Surrogate-model predictions

Within ML-r²SCAN+rVV10, R-3m RbLuS2(0001) on Cmc21 Cs2Se3(110) is found to have an ideal work of separation of 0.4 J m-2.
Within ML-r²SCAN+rVV10, a film of Ru(0001) on MgF2(100) (remark: this method failed a lab check: a work of adhesion's change between two substrates) is found to have an ideal work of separation of 0.52 J m-2.